Neural-network predictions for real and hypothetical materials (not simulated directly):

## amorphous AgGeSiTe (atomic ratio Ag:Ge:Si:Te = 12:19:6:63)
ML-r2SCAN+rVV10 results
remark: a learned potential made the glass
⟨CN⟩: 3.2

## amorphous Fe61P15B16Ta8
ML-r2SCAN meta-GGA results
remark: a learned potential made the glass
⟨CN⟩: 11.7

## FeSiB glass (atomic ratio Fe:Si:B = 69:13:18)
ML-r2SCAN meta-GGA results
remark: a learned potential made the glass
⟨CN⟩: 12.1

## amorphous AsSeS (atomic ratio As:Se:S = 4:14:82)
ML-r2SCAN+rVV10 results
remark: a learned potential made the glass
⟨CN⟩: 2.1